Formula; Functional; Remark; Mean bond length ⟨d⟩ [Å]
a-SiBLaON (28.4 at.% Si, 7.1 at.% B, 6.3 at.% La, 21 at.% O and 37.3 at.% N); ML-r2SCAN+rVV10; a learned potential made the glass; 1.890
amorphous aluminum zirconium hafnium oxide (Al0.56Zr0.37Hf0.07O1.72); ML-r2SCAN+rVV10; a learned potential made the glass; 1.977
a-SiAlYON (30.7 at.% Si, 7.1 at.% Al, 1.6 at.% Y, 33.4 at.% O and 27.3 at.% N); ML-r2SCAN+rVV10; a learned potential made the glass; 1.753
a-In-W-La-O (cation ratio In:W:La = 77:18:5); ML-r2SCAN+rVV10; a learned potential made the glass; 2.130
amorphous Co76H24 at 2.822 g/cm³; ML-r2SCAN+rVV10; a learned potential made the glass; 2.114
a-Hf-H-N-Ga (25 at.% H, 12 at.% N and 6 at.% Ga, balance Hf, 2.385 g/cc); ML-r2SCAN+rVV10; a learned potential made the glass; 2.372
a-HfSiON (21.2 at.% Hf, 16.6 at.% Si, 35.5 at.% O and 26.7 at.% N); ML-r2SCAN+rVV10; a learned potential made the glass; 1.981
a-S-Se-Ti (43 at.% Se and 4 at.% Ti, balance S); ML-r2SCAN+rVV10; a learned potential made the glass; 2.224
amorphous Al82Hf18 oxynitride with 83% N; ML-r2SCAN+rVV10; a learned potential made the glass; 1.939
a-Si-Se-As (31 at.% Se and 13 at.% As, balance Si); ML-r2SCAN+rVV10; a learned potential made the glass; 2.352
amorphous Hf80Nb16Ta4 oxide; ML-r2SCAN+rVV10; a learned potential made the glass; 2.085
amorphous indium gallium hafnium oxide (In0.4Ga0.36Hf0.24O1.62); ML-r2SCAN+rVV10; a learned potential made the glass; 2.059